Rough figures, taken from calculations and perturbed at random

approximate HSE06 predicts that the Hᵢ–C(N) pair in beta-silicon nitride has a (0/2−) charge transition level above the VBM of 4.75 eV.
approximate HSE06 gives Lu on Hf's site next to Zr on Hf's site in monoclinic HfO2 (P21/c) an association energy (isolated defects minus complex) for n-type limit, EF = Ec of 0.02 eV.
approximate HSE06 predicts that the Y(Hf)–N(O) pair in hafnium silicate (I4₁/amd) (remark: the host may rearrange around N_O–Y_Hf(+1)) has an association energy (isolated defects minus complex) for (N(O)–Y(Hf))[+] formed from N(O)[2+] + Y(Hf)[−] of 0.8 eV.
approximate r²SCAN gives Hᵢ migration in fcc platinum a migration barrier in all three dimensions of 0.03 eV.
approximate HSE06 predicts that C on N's site next to a vacancy of N in wurtzite GaN (P63mc) has an association energy (isolated defects minus complex) for (C(N)–V(N))[0] formed from C(N)[−] + V(N)[+] of 0.14 eV.
approximate r²SCAN gives Coᵢ migration in tetragonal strontium titanate (q=+2, unpaired electrons: 1) (remark: The search reached its limit of time before it had tried every likely hop, so a lower path is likelier than usual; If the spin changes on the way, to 3 unpaired electrons, the barrier in r2SCAN could be as low as 1.56 eV; If the spin changes on the way, to 3 unpaired electrons, the barrier in HSE06 could be as low as 1.48 eV) a migration barrier in all three dimensions of 1.71 eV.
approximate HSE06 predicts that a pair made of vanadium at the silicon position and magnesium at the silicon position in 4H-silicon carbide has an association energy (isolated defects minus complex) for (Mg(Si)–vanadium(Si))[+] formed from Mg(Si)[0] + vanadium(Si)[+] of 0.55 eV.
approximate r²SCAN predicts that Pt migration by the interstitial mechanism in BeO (P63mc) (wurtzite, charge +2) has a migration barrier in all three dimensions of 0.88 eV.
approximate HSE06 gives the Fᵢ–Pt(Si) pair in diamond cubic silicon an association energy (isolated defects minus complex) for (Pt(Si)–Fᵢ)[−] formed from Pt(Si)[0] + Fᵢ[−] of 1.05 eV.
approximate HSE06 predicts that Zr on Y's site next to interstitial H in cubic Y2O3 (Ia-3) has an association energy (isolated defects minus complex) for (Zr(Y)–Hᵢ)[−] formed from Zr(Y)[0] + Hᵢ[−] of 0.26 eV.
approximate HSE06 predicts that the C(O)–C(O) pair in bixbyite indium oxide (remark: C_O–C_O(+8) is lower with its parts further apart; C_O–C_O(+8) may not be converged; C_O–C_O(+6) may not be converged; a level of C_O–C_O may be missing) has a (8+/6+) charge transition level above the VBM of -0.51 eV.
approximate HSE06 gives the Sn(C)–Si(C) pair in cubic diamond (carbon) a (2+/+) charge transition level below the CBM of 4.29 eV.
approximate HSE06 gives Ruᵢ migration in rhombohedral yttrium oxyfluoride (q=+2) (remark: r2SCAN's barrier changed by +0.42 eV from the smaller supercell to the larger, so it may not be converged in the cell's size; In r2SCAN the search met a form with two or more host atoms on other elements' sites, 3.0 eV under the path's top; If the spin changes on the way, to 2 unpaired electrons, the barrier in r2SCAN could be as low as 4.18 eV; If the spin changes on the way, to 2 unpaired electrons, the barrier in HSE06 could be as low as 4.18 eV) a 2D migration barrier in the (0 0 1) plane of 5 eV.
approximate HSE06 gives the N(O)–Cl(O) pair in baddeleyite (zirconia) an association energy (isolated defects minus complex) for (Cl(O)–N(O))[0] formed from Cl(O)[+] + N(O)[−] of 0.27 eV.
approximate r²SCAN gives Pᵢ migration in zinc-blende boron nitride (q=+1) (remark: At the highest saddle the closed shell isn't the lowest electronic state) a migration barrier in all three dimensions of 4.32 eV.
approximate HSE06 predicts that the point defect Cl(S) in molybdenite (molybdenum disulfide) (P6₃/mmc) has a (+/0) charge transition level above the VBM of 0.86 eV.